| crystal | symmetry | system | theory | remark | result |
|---|---|---|---|---|---|
| Sn | Fd-3m | dilute Co solute | ML-r²SCAN | - | enthalpy of solution from the pure element 2.06 eV |
| Tc in Cu at 850 K | - | - | ML-r²SCAN | - | free energy change per solute atom on segregation from the bulk to grain boundaries -0.29 eV |
| Sc2CrVO6 | R3 | neutral O vacancy (Vac_O), O-rich | ML-r²SCAN | - | E_form 6.05 eV |
| Ba2In | P6222 | - | ML-r2SCAN+rVV10 | - | bulk modulus B 17.0 GPa |
| crystalline Hf3WN4/a-Al2O3 | - | - | ML-r²SCAN | a learned potential made the glass; this method failed a lab check | effective gate work function φm,eff 4.87 eV |
| K5RbB3H13 | P31m | - | ML-r²SCAN | - | E_form -0.37 eV/atom |
| Ti3LaAl2(10-11) slab | P-3m1 | - | ML-r²SCAN | - | specific surface energy 1.47 J/m^2 |
| Co alloyed with Mn (T = 750 K) | - | - | ML-r²SCAN | - | free energy change per solute atom on segregation from the bulk to grain boundaries -0.25 eV |
| scandium orthoniobate | P2/c | Hf at the Nb position (Hf_Nb) | an ML model of the study of a defect (r2SCAN, against HSE06's band edges, with one trapped carrier's self-interaction removed) | further charges may be stable | formation energy of the defect with the Fermi level at mid-gap, under growth conditions that favour it -0.30 eV |
| Sr3Y4S10 | C2 | F at the S position (F_S) | ML-HSE | further charges may be stable | (0/+) CTL above the VBM 2.16 eV |
| CdAu2F8 | R3 | - | ML-r²SCAN | - | static relative permittivity 4.80 |
| MgPdF6 | R-3 | - | ML-r2SCAN and HSE06 | - | static relative permittivity 4.71 |
| Ba4Cu12Pd3Au2 | Pm | - | ML-r²SCAN | - | ωp 3.29 eV |
| Ba3Er2O5I2 | I4/mmm | - | ML-r²SCAN | - | static relative permittivity 17.2 |
| TiV5B8 | P-4m2 | (110) surface | ML-RPBE | - | adsorption energy of atomic sulfur at the GGA-RPBE level -2.40 eV |
| a-Ti0.8La0.2O1.38N0.35/gallium nitride interface | - | - | ML-r2SCAN with hybrid band edges | a learned potential made the glass; this method failed a lab check | CBO (Ti0.8La0.2O1.38N0.35 relative to GaN) 0.47 eV |